Approximate values from a learned model for materials that may not exist

[ML-r²SCAN] Al₃La₂Zn₅ (space group P4̄m2, #115): imaginary part of the interband dielectric function at 1 eV = 28.3